Machine-learned estimates follow: all values approximate what the named method would give, and none is a calculation or measurement. Some random noise has been added.

[ML-predicted r2SCAN] The interfacial work of separation for Pt (111) on ZrO2 (001) (tetragonal zirconia type) with 7.7e14 Si atoms per square centimetre where the two meet (remark: not checked against measurements) is about 0.78 J m-2.
Within the ML-predicted r2SCAN approximation, the relaxed film-substrate work of separation for the interface between CoAl (110) and WSi-terminated W5Si3-structured W5Si3 (110) containing B impurities at 9.0e14 cm⁻² (remark: not checked against measurements) takes the value 3.3 J m-2.
The table lists the ML-predicted HSE06 neutral binding energy (referenced to the two isolated neutral defects, positive if pairing is favoured) for substitutional Hf on the Mo site directly beside one Fe atom adsorbed on the sheet in single-layer MoSe2 as about 1.78 eV.
The ML-predicted r2SCAN+rVV10 relaxed work of separation (cost per unit area of detaching the film, with the impurity on the more favourable face) for Sb (0001) bonded to C-terminated ζ-Fe2N-structured W2C (110) with 9.2 atoms/nm² of C in between (remark: this method has passed no lab check, and failed one on pairs that react) is about 0.40 J m-2.
For NiAl (110) on N-terminated TaN (11-21) (ε-TaN type) with 7.1e14 atoms/cm² of Zr trapped beneath the film (remark: not checked against measurements), the relaxed work of separation (impurity left on the energetically preferred surface) at the ML-predicted r2SCAN level of theory is 1.98 J m-2.
Note that the ML-predicted r2SCAN bulk-to-interface segregation energy for Co at an interstitial site at the interface between W and SiGe (100) (remark: an idealized interface) is -2.3 eV.
For the total vacancy-dopant binding energy for a vacancy decorated with two Sn and two In on adjacent substitutional sites in diamond cubic Si (remark: all defects neutral), the ML-predicted HSE06 value is 5.19 eV.
If ML-predicted HSE06 is used for the molybdenum–niobium complex (Mo_i–Nb_i) in zinc-blende ZnTe, the resulting binding energy of the complex (neutral pair from neutral constituents, positive = bound) is about 2.0 eV.
Within the ML-predicted r2SCAN approximation, the best-site segregation energy (interface minus semiconductor interior) for the ZrN (rock salt)/Ge (100) heterointerface hosting substitutional As (remark: an idealized interface) takes the value about -1.6 eV.
Going by ML-predicted r2SCAN+rVV10, the interfacial work of separation for NiAl (110) deposited over Mn impurities at 9.4e14 cm⁻² on C49-structured HfSi2 (101) (remark: this method has passed no lab check, and failed one on pairs that react) should be 3.69 J m-2.
This section concerns a single S interstitial at the plane of contact between ReSi (relaxed from COD 4124670) and SiGe (100) (remark: an idealized interface), whose best-site segregation energy (interface minus semiconductor interior) in ML-predicted r2SCAN is -3.1 eV.
In ML-predicted r2SCAN, the interfacial dopant segregation energy associated with the Al_i defect placed at the NiGe-on-Si (100) interface (remark: an idealized interface) is about -3.1 eV.
Turning to the CuAu (101)/α-MoB-structured MoB (112) stack with Mg impurities at 9.1e14 cm⁻² between the layers (remark: not checked against measurements), the ML-predicted r2SCAN relaxed work of adhesion amounts to 1.85 J m-2.
With exchange and correlation described by ML-predicted HSE06, the binding energy (positive if they attract) (between neutral defects) for Ti on La's site next to interstitial vanadium in hexagonal La2O3 (P-3m1) is 2.0 eV.
The ML-predicted r2SCAN+rVV10 number for the relaxed interfacial work of separation of the Sn (100)-on-SiO2 (111) (α-cristobalite type) interface carrying 7.6 O atoms per square nanometre (remark: this method failed a lab check: a work of adhesion's change between two substrates) is about 0.9 J m-2.
Modelling Bi (0001) deposited over S at a dose of 6.6e14 cm^-2 on anti-CdI2-structured Ta2C (01-12) (remark: this method has passed no lab check, and failed one on pairs that react) with ML-predicted r2SCAN+rVV10, one finds that the relaxed separation energy per unit area is 0.35 J m-2.
According to ML-predicted HSE06, the sequential binding energy (energy with which the preformed neutral cluster holds one further neutral interstitial) for the defect in diamond-cubic germanium made by adding a single Co interstitial to a vacancy with four Ga on neighbouring lattice sites equals 2.31 eV.
